This document contains no calculations or measurements, only machine-learned estimates of what each named method would give. Some random noise has been added.

Note that the ML-predicted r2SCAN+rVV10 relaxed interfacial work of separation for Cu(001)/ScB<sub>2</sub>(10-11) with a sheet density of 4.8e14 Mg atoms per cm² between film and substrate (remark: this method has passed no lab check, and failed one on pairs that react) is 3.1 J/m^2.
The ML-predicted hybrid DFT (HSE06) prediction for the binding energy of the complex (neutral pair from neutral constituents, energy released on pairing) of a Mn–vacancy defect pair (Mn_Zn–Vac_Zn) in wurtzite zinc oxide (P6₃mc) is about 3.04 eV.
For the total vacancy-dopant binding energy for the MgAs3V cluster in α-Ge (remark: all defects neutral), the ML-predicted hybrid DFT (HSE06) value is 6.5 eV.
For Hf at an interstitial site at the buried interface of PdCu<sub>3</sub>-covered Si(111) (remark: an idealized interface), the bulk-to-interface transfer energy (dopant energy at the best interface site minus that in the semiconductor) expected from ML-predicted DFT (r2SCAN) is -2.6 eV.
With ML-predicted hybrid DFT (HSE06), the Eb for neutral defects (isolated defects minus complex) for the Ca–Na complex (Ca_Si–Na_Ge) in zinc-blende Si₀.₅Ge₀.₅ (F4̄3m, an ordered alloy) is about 3.12 eV.
Next is Cr on Ge's site next to interstitial S in diamond-cubic Ge (Fd-3m), where ML-predicted hybrid DFT (HSE06) puts the E_bind (neutral pair from neutral constituents, positive if bound) at about 0.80 eV.
What does ML-predicted r2SCAN+rVV10 give for the work of adhesion (energy per area to part the interface into relaxed surfaces, leaving the impurity where the energy is lower) of an interface holding 8.5 atoms/nm² of B between Ir(001) and corundum-structured Al<sub>2</sub>O<sub>3</sub>(0001) (remark: this method failed a lab check: a work of adhesion's change between two substrates)? about 2.3 J/m^2.
Modelling one As atom in place of a host Si atom located at the Si(001)/Au boundary (remark: an idealized interface) with ML-predicted DFT (r2SCAN), one finds that the segregation energy (negative when the best interface site is more stable than a site inside the semiconductor) is -0.8 eV.
ML-predicted r2SCAN+rVV10 relaxed work of separation for the W(110)/NaF(001) junction incorporating 1.3e15 atoms/cm² of Mn (remark: this method failed a lab check: a work of adhesion's change between two substrates): 0.81 J/m^2.
Note that the ML-predicted DFT (r2SCAN) relaxed separation work (lower of the values for leaving the impurity on the film or on the substrate) for Bi(0001)/CoSi<sub>2</sub>(111) with 1.3e15 H atoms per square centimetre between film and substrate (remark: not checked against measurements) is 0.0 J/m^2.
In ML-predicted r2SCAN+rVV10, the impurity-modified work of separation associated with the Cu(001)/TaSi<sub>2</sub>(0001) stack with P at 1/2 monolayer coverage between the layers (remark: this method has passed no lab check, and failed one on pairs that react) is 2.4 J/m^2.
The entry for a nitrogen–oxygen defect pair (N_{O}–O_{i}) in baddeleyite (ZrO2) records the ML-predicted hybrid DFT (HSE06) binding energy for neutral defects (energy cost of separating the pair) as 1.46 eV.
Within ML-predicted DFT (r2SCAN), the best-site segregation energy for Sb on a host lattice site at the buried interface of YC<sub>2</sub> (relaxed from COD 1532420)-covered Si(110) (remark: an idealized interface) comes to -1.10 eV.
Our ML-predicted r2SCAN+rVV10 estimate of the relaxed film-substrate work of separation for Pb(001) on YF<sub>3</sub>(001) with a sheet density of 2.3e14 Al atoms per cm² trapped beneath the film (remark: this method failed a lab check: a work of adhesion's change between two substrates) is about 0.5 J/m^2.
